Estimates from a network trained on simulations for materials that may not exist (not first-principles results)

With ML-r²SCAN with HSE06's shift, we obtain for Nb50Ge12As24S14 glass (remark: a learned potential made the glass; this method failed a lab check) a predicted E_Tauc of 2.48 eV. Calculations on amorphous Hf58La29P13 oxide with ML-r²SCAN with HSE06's shift (remark: a learned potential made the glass; this method failed a lab check) yield a predicted E_Tauc of 5.66 eV.